## amorphous As59Y28Al13 oxide
ML-HSE06 hybrid DFT results
remark: a learned potential made the glass
predicted gap with tail states: 4.81 eV

## Ni21Sn2B6 [Fm-3m], neutral B vacancy, B-rich
ML-r2SCAN meta-GGA results
formation energy: 1.84 eV

## Tl solute in Al at 400 K
ML-r2SCAN meta-GGA results
free energy of segregation to grain boundaries: -0.77 eV

## amorphous Si50Al45Y5 oxide
an ML model of a learned potential results
density: 2.60 g/cm³

## BaZrN2 [P4/nmm]
ML-r2SCAN meta-GGA results
hole mass: 0.78 m_e

## AuAg3In28La8 [P4mm]
ML-r2SCAN meta-GGA results
plasma frequency: 2.99 eV

## amorphous Ge8Sb5Se87
ML-r²SCAN with HSE06's shift results
remark: a learned potential made the glass; this method failed a lab check
predicted Tauc gap: 1.49 eV

## K(110) on TiSi2(010) (C54 structure)
ML-r²SCAN+rVV10 results
remark: this method failed a lab check
work of separation: 0.91 J/m²

## interface of PbHfO3 with SrHf0.25Ti0.75O3, (001) orientation, at the in-plane lattice constant of PbHfO3
an ML model of a dielectric-dependent hybrid + SOC results
remark: this method failed a lab check
electron barrier from the first layer into the second: -0.64 eV

## Ti3Ta3Zr12O4 [P4/mmm], V_{O} migration, path: the easiest
ML-r²SCAN on a learned potential's paths results
migration barrier: 2.34 eV

## amorphous SiO2/HfO2 with an oxide layer of 50% Dy and 50% Po
ML-r2SCAN meta-GGA results
remark: a learned potential made the glass; this method failed a lab check; the HfO2 is largely crystalline
threshold shift: -0.721 V

## Ba2Ca2Sb2O [I4/mmm]
ML-r²SCAN and r²SCAN+rVV10 results
electronic permittivity: 8.1

## tetragonal W5Si3(110)/cubic Ge(111)
ML-r²SCAN+rVV10 results
remark: this method failed a lab check
work of separation: 2.85 J/m²

## BaCuCdP2 [C2/m]
ML-r2SCAN meta-GGA results
predicted band gap: 0.00 eV

## CsF4 [P1]
ML-r2SCAN meta-GGA results
hole mass: 15.9 m_e

## Ge49Si19Ga12S20 glass
ML-r2SCAN meta-GGA results
remark: a learned potential made the glass
static dielectric constant: 18.1

## Li4Y3As3O16 [P4mm], Sc on Y's site
ML-r²SCAN with HSE06 band edges results
remark: further charges may be stable
transition level above valence band (+1/0): 0.88 eV

## In2Ra3O5Br2 [I4/mmm], (0 0 1) surface
ML-r2SCAN meta-GGA results
ionization potential: 5.85 eV

## molybdenum [Im-3m], Ga in dilute solid solution
ML-r2SCAN meta-GGA results
heat of solution from its element: -0.22 eV

## B11H8IBr3O2 [P-1]
ML-r²SCAN+rVV10 results
electron effective mass: 3.8 m_e

## BiInSe3 [Cmc21], O on Se's site
ML-HSE06 hybrid DFT results
remark: further charges may be stable
transition level above valence band (0/-1): 1.61 eV

## 39.9B2O3–60.1SrO glass (mol%)
ML-r2SCAN meta-GGA results
remark: a learned potential made the glass
static dielectric constant: 8.6

## MgCo3(P2O7)2 [P21/c], at 300 K
ML-r²SCAN+U results
isotopically pure lattice thermal conductivity: 3.6 W/(m K)

## Rh9Pd3Se8 [Imm2]
ML-r²SCAN+rVV10 results
predicted band gap: 0.00 eV

## Sr4Y4Ge2PtSe16 [P-1]
ML-r2SCAN meta-GGA results
electron effective mass: 1.47 m_e

## MnCuSe4 [P2_1/c], (1 0 1) surface
ML-RPBE results
adsorption energy of O by RPBE: 1.70 eV

## Pd3InAs3 [C2/m]
ML-r²SCAN+rVV10 results
formation energy: -0.33 eV/atom

## Sr5Cd2As5F [Cmcm]
ML-r²SCAN+rVV10 results
formation energy: -1.50 eV/atom

## Ca2Si5N8 [Pmn2_1], (0 1 0) surface, from the bulk band edges
ML-r2SCAN meta-GGA results
ionization potential: 4.78 eV

## bilayer VAgP2S6
ML-r²SCAN+rVV10 results
remark: this method failed a lab check
work of separation: 0.249 J/m²

## a-SiO2/a-HfO2 (oxide layer: 50% Ba + 50% In, 10.9×10¹⁴ cations/cm²)
ML-r2SCAN meta-GGA results
remark: a learned potential made the glass; this method failed a lab check; the HfO2 is largely crystalline
threshold shift: -0.909 V

## C15 ZrW2(111)/tetragonal TeO2(101)
ML-r²SCAN+rVV10 with HSE06 band edges results
remark: this method failed a lab check
electron barrier: 1.47 eV